Surrogate-model predictions

surrogate HSE06 gives the scandium-vacancy pair (Sc_La–V_La) in A-type La2O3 (remark: shallow levels aren't counted) an ε(1−/3−) − E_v of 1.72 eV.
surrogate r2SCAN predicts that interstitial hafnium (Hf_i) diffusion in rhombohedral LaAlO3 (4+ charge state) has a migration barrier of 2.87 eV.
surrogate HSE06 gives the arsenic-magnesium pair (As_In–Mg_In) in InP (remark: shallow levels aren't counted) an acceptor ionization energy (0/1−) of 1.15 eV.
estimated HSE06 gives Li on B's site next to a vacancy of N in h-BN (P63/mmc) a binding energy for Li_B′ + V_N^{•} -> (Li_B–V_N)^{×} (isolated defects minus complex) of 4.6 eV.
estimated HSE06 gives the nickel-sulfur pair (Ni_Ge–S_O) in rutile GeO2 a binding energy for Fermi energy at mid-gap (isolated defects minus complex) of 0.96 eV.
estimated r2SCAN predicts that Mn migration by the interstitial mechanism in ZnTe (F-43m) (zinc-blende, charge +1) has a migration barrier of 0.45 eV.
estimated HSE06 gives the copper-vacancy pair (Cu_Hf–V_O) in polar orthorhombic HfO2 (Pca2_1, no. 29) a binding energy for Cu_Hf′′′ + V_O^{×} -> (Cu_Hf–V_O)′′′ (isolated defects minus complex) of 1.11 eV.
ML-HSE06 gives the tantalum-titanium pair (Ta_Hf–Ti_Hf) in ordered Hf0.5Zr0.5O2 (Pc, no. 7) (long-range-ordered alloy) (remark: shallow levels aren't counted) an ε(1+/0) − E_v of 3.56 eV.
estimated HSE06 gives the lanthanum-vacancy pair (La_Ga–V_Zn) in InGaZnO4 (P2/m, no. 10) (long-range-ordered alloy) a binding energy for La_Ga^{×} + V_Zn^{×} -> (La_Ga–V_Zn)^{×} (isolated defects minus complex) of 0.99 eV.
ML-estimated HSE06 predicts that the lanthanum-tellurium pair (La_Zr–Te_O) in monoclinic ZrO2 (P2_1/c, no. 14) has a binding energy for La_Zr′ + Te_O′ -> (La_Zr–Te_O)′′ (isolated defects minus complex) of 0.5 eV.
surrogate HSE06 gives the calcium-copper pair (Ca_Al–Cu_Al) in alpha-Al2O3 a binding energy for Ca_Al′ + Cu_Al^{×} -> (Ca_Al–Cu_Al)′ (isolated defects minus complex) of 0.58 eV.
ML-predicted HSE06 gives interstitial H next to interstitial K in 2H-WS2 (P63/mmc) a binding energy for H_i′ + K_i^{•} -> (H_i–K_i)^{×} (isolated defects minus complex) of 0.94 eV.
ML-predicted HSE06 predicts that the iodine-indium pair (I_Si–In_Si) in Si has a binding energy for I_Si^{•} + In_Si′ -> (I_Si–In_Si)^{×} (isolated defects minus complex) of 1.23 eV.
ML-HSE06 predicts that the calcium-vacancy pair (Ca_In–V_In) in bixbyite In2O3 (Ia-3, no. 206) (remark: shallow levels aren't counted) has an ε(1−/4−) − E_v of 2.59 eV.
estimated HSE06 predicts that the iron-yttrium pair (Fe_Al–Y_Al) in AlN has a binding energy for Fe_Al′ + Y_Al^{×} -> (Fe_Al–Y_Al)′ (isolated defects minus complex) of 0.17 eV.
estimated HSE06 predicts that Cl on Ge's site next to Zn on Ge's site in diamond-cubic Ge (Fd-3m) has a binding energy for neutral defects (isolated defects minus complex) of 2.79 eV.
ML-estimated r2SCAN gives interstitial zinc (Zn_i) diffusion in tetragonal SrTiO3 (neutral charge state) a migration barrier of 1.15 eV.
estimated HSE06 predicts that the gallium-rhenium pair (Ga_Ti–Re_Ti) in anatase TiO2 (I4_1/amd, no. 141) has a binding energy for Ga_Ti′ + Re_Ti^{×} -> (Ga_Ti–Re_Ti)′ (isolated defects minus complex) of 0.08 eV.
ML-HSE06 predicts that the indium-manganese pair (In_Ga–Mn_Ga) in GaAs has a binding energy for Fermi energy at the valence band edge (isolated defects minus complex) of 0.06 eV.
ML-HSE06 predicts that Fe on Zr's site next to Zn on Zr's site in ZrSiO4 (I41/amd) (remark: shallow levels aren't counted) has an ε(2−/3−) − E_v of 2.06 eV.
ML-estimated HSE06 predicts that the chlorine-nitrogen pair (Cl_C–N_C) in 4H-SiC (P6_3mc, no. 186) has a binding energy for Cl_C′ + N_C^{•} -> (Cl_C–N_C)^{×} (isolated defects minus complex) of 0.79 eV.
ML-estimated HSE06 gives the sulfur-silicon pair (S_O–Si_Sc) in cubic Sc2O3 (Ia-3, no. 206) (remark: shallow levels aren't counted) an ε(5+/3+) − E_v of 1.19 eV.
ML-predicted HSE06 predicts that the niobium-phosphorus pair (Nb_Sn–P_O) in rutile SnO2 (remark: shallow levels aren't counted) has an ε(1+/0) − E_v of 1.73 eV.
estimated HSE06 predicts that a substitutional nitrogen dopant adjacent to the vanadium interstitial in C (Fd-3m, no. 227) has a binding energy for Fermi energy at mid-gap (isolated defects minus complex) of 2.26 eV.